Machine-learning estimates (not first-principles results):

## aluminum lanthanum hafnium silicon oxynitride glass (La/(Al+La+Hf+Si) = 0.28, Hf/(Al+La+Hf+Si) = 0.26, Si/(Al+La+Hf+Si) = 0.15, N/(N+O) = 0.19)
ML-r²SCAN+rVV10 results
remark: a learned potential made the glass
density ρ: 5.90 g/cm^3